Machine-learning estimates, not calculations

* SiC (P63mc), As(i) with charge -1, 4H: ML-r2SCAN migration barrier 1.61 eV